Estimated by a model fitted to DFT

YGe(111)/SrZn₂P₂(0001) stack by surrogate r²SCAN+rVV10 (remark: this method failed a lab check: work of separation) => work of separation W_sep 1.4 J/m²
Fd-3m YNi2(111) on P-3m1 Li2CeP2(0001) by surrogate r²SCAN+rVV10 (remark: this method failed a lab check: work of separation) => work of separation W_sep 1.9 J/m²
BaAl₂O₄(0001)/InS(010) stack by surrogate r²SCAN+rVV10 => work of separation W_sep 1.1 J/m²
Pm-3m HoRh(111) on Fm-3m ZrC(100) by surrogate r²SCAN+rVV10 => work of separation W_sep 2.8 J/m²